Estimates for ideal, clean interfaces

film of B2 HoRh(110) on monoclinic MoO2(010) by surrogate r2SCAN+rVV10 => W_sep 2.5 J/m²
film of tetragonal TiAl3(001) on rhombohedral NaLuS2(0001) by surrogate r2SCAN+rVV10 (remark: this method failed a lab check: work of separation) => W_sep 0.52 J/m²
film of cubic ScPd3(111) on tetragonal NbPd3(112) by surrogate r2SCAN+rVV10 => W_sep 4.09 J/m²
film of B2 TiTc(100) on orthorhombic SrZnO2(001) by surrogate r2SCAN+rVV10 (remark: this method failed a lab check: work of separation) => W_sep 2.01 J/m²
Fm-3m ScSb(100) on P63mc KSnAs(10-10) by surrogate r2SCAN+rVV10 (remark: this method failed a lab check: work of separation) => W_sep 0.65 J/m²
film of trigonal Ti6O(0001) on pyrite-type PtAs2(100) by surrogate r2SCAN+rVV10 (remark: this method failed a lab check: work of separation) => W_sep 3.7 J/m²
film of orthorhombic YGe3(010) on hexagonal Pt2Ge(10-10) by surrogate r2SCAN+rVV10 => W_sep 3.34 J/m²
TaB(101) with a Li(110) overlayer by surrogate r2SCAN+rVV10 (remark: this method has passed no lab check, and failed one on pairs that react) => W_sep 2.26 J/m²
P63/mmc Tm(0001) on P42/mnm CrO2(100) by surrogate r2SCAN+rVV10 => W_sep 5.15 J/m²
film of orthorhombic SrSnO3(010) on orthorhombic AgCuS(010) by surrogate r2SCAN+rVV10 => W_sep 0.95 J/m²
R-3m HgIn(11-20) on Fm-3m Pd(100) by surrogate r2SCAN+rVV10 => W_sep 3.06 J/m²
film of hexagonal Hf(10-10) on hexagonal Ti2AlC(0001) by surrogate r2SCAN+rVV10 => W_sep 3.89 J/m²
Pm-3m TiIr3(100) on R-3m KLuS2(10-11) by surrogate r2SCAN+rVV10 (remark: this method failed a lab check: work of separation) => W_sep 1.42 J/m²
film of cubic LaPd3(110) on B20 PdGa(110) by surrogate r2SCAN+rVV10 => W_sep 3.06 J/m²
P42/mnm MgF2(110) on R-3m NaRhO2(10-14) by surrogate r2SCAN+rVV10 => W_sep 0.92 J/m²
film of L12 ScRh3(100) on cubic Pd3Sn(110) by surrogate r2SCAN+rVV10 => W_sep 3.43 J/m²